{"compound": "SrSnO3/K0.5Na0.5TaO3 on Ba0.5Pb0.5TiO3(001)", "method": "an ML model of a dielectric-dependent hybrid + SOC", "remark": "this method failed a lab check", "VBM of the first layer relative to the second layer [eV]": -0.5}
{"compound": "BaSn0.5Hf0.5O3/BaSn0.5Zr0.5O3 heterojunction, coherently strained to (001)-oriented BaSnO3", "method": "an ML model of a dielectric-dependent hybrid + SOC", "remark": "this method failed a lab check", "VBM of the first layer relative to the second layer [eV]": 0.0}
{"compound": "β-Al1.25Ga0.75O3/β-Al1.25In0.25Ga0.5O3 on β-Al0.25Ga1.75O3(−201)", "method": "an ML model of a dielectric-dependent hybrid + SOC", "remark": "this method failed a lab check", "VBM of the first layer relative to the second layer [eV]": -0.2}
{"compound": "Ba0.5Pb0.5Sn0.5Ti0.5O3/KNbO3 on SrTiO3(001)", "method": "an ML model of a dielectric-dependent hybrid + SOC", "remark": "this method failed a lab check", "VBM of the first layer relative to the second layer [eV]": 0.6}
{"compound": "CaSnO3/PbZrO3 heterojunction, coherently strained to (001)-oriented LaInO3", "method": "an ML model of a dielectric-dependent hybrid + SOC", "remark": "this method failed a lab check", "VBM of the first layer relative to the second layer [eV]": -1.4}
{"compound": "BaTiO3/Ca0.5Ba0.5TiO3 heterojunction, coherently strained to (001)-oriented BaSnO3", "method": "an ML model of a dielectric-dependent hybrid + SOC", "remark": "this method failed a lab check", "VBM of the first layer relative to the second layer [eV]": 0.1}
{"compound": "LaAlO3/Bi0.5La0.5ScO3 heterojunction, coherently strained to (001)-oriented Ba0.5Pb0.5TiO3", "method": "an ML model of a dielectric-dependent hybrid + SOC", "remark": "this method failed a lab check", "VBM of the first layer relative to the second layer [eV]": -0.8}
{"compound": "β-Ga0.75Al1.25O3/β-Al1.25In0.5Ga0.25O3 heterojunction, coherently strained to (010)-oriented β-Al0.5In0.25Ga1.25O3", "method": "an ML model of a dielectric-dependent hybrid + SOC", "remark": "this method failed a lab check", "VBM of the first layer relative to the second layer [eV]": 0.1}